Rough figures, taken from calculations and perturbed at random

When Zn occupying one In site and the F-on-O substitution side by side in bixbyite In2O3 (space group Ia-3) is calculated with approximate HSE06, the association energy for F_O(+1) + Zn_In(-1) → F_O–Zn_In(0) is 0.56 eV. We ran approximate HSE06 on substitutional Sc on the Si sublattice paired with a vacancy on the Si site in 4H-SiC (remark: Sc_Si–v_Si(-1) can rearrange into a lower defect; Sc_Si–v_Si(-2) can rearrange into a lower defect; Sc_Si–v_Si can rearrange into a lower defect) and found that its thermodynamic -1/-2 level above the valence band is 1.79 eV. When S on C's site next to interstitial C in C (space group Fd-3m) is calculated with approximate HSE06 (remark: the host may rearrange around S_C–C_i(0)), the defect-pair binding energy for S_C(0) + C_i(0) → S_C–C_i(0) is 6.09 eV. We ran approximate HSE06 on a vacancy on the fluorine site beside lanthanum on the calcium site in CaF2 (space group Fm-3m) and found that its pair binding energy at total charge +1 is 0.41 eV. When a complex of As substituting for N and Cd at a Ga site in wurtzite GaN is calculated with approximate HSE06 (remark: As_N–Cd_Ga can rearrange into a lower defect), the fixed-charge binding energy for As_N(0) + Cd_Ga(-1) → As_N–Cd_Ga(-1) is -0.17 eV. When the S-on-O substitution with H at an interstitial site as its nearest neighbour in monoclinic HfO2 (space group P21/c) is calculated with approximate HSE06 (remark: S_O–H_i(+7) is lower with its parts further apart; S_O–H_i(+7) may not be converged; the host may rearrange around S_O(+6); S_O(+6) may not be converged; a level of S_O–H_i may be missing), the complex binding energy, S_O(+6) + H_i(+1) → S_O–H_i(+7) is -0.47 eV. When W on Hf's site next to Y on Zr's site in Hf0.5Zr0.5O2 in hafnia's polar orthorhombic form, with Hf and Zr in alternate (001) planes is calculated with approximate HSE06, the binding energy of the neutral pair is 3.13 eV. When substitutional Se on the Si site as a nearest neighbour of one Se atom in place of a host Si atom in Si-I is calculated with approximate HSE06, the binding energy of the 0 complex is 1.79 eV. When a complex of Ga substituting for Zn and N at an O site in InGaZnO4 (space group P2/m) (an ordered alloy) is calculated with approximate HSE06, the transition level above valence band (+1/0) is 1.34 eV. We ran approximate HSE06 on Te on the P sublattice adjacent to the S-on-P substitution in zinc-blende GaP (remark: the host may rearrange around S_P–Te_P(0)) and found that its transition level for +2/0 relative to the VBM is 1.46 eV. When the V_O-H_i complex in monoclinic ZrO2 is calculated with approximate HSE06, the E(-1/-2) − E_VBM is 4.75 eV. When P migration by the vacancy mechanism in Ge (space group Fd-3m) (diamond-cubic, on Ge's site, paired with a vacancy of Ge, charge -2, unpaired electrons: 1) is calculated with approximate r2SCAN (remark: At the lowest form or the saddle a carrier is only weakly bound, and spreads over much of the supercell), the migration barrier (in all three dimensions) is 0.63 eV.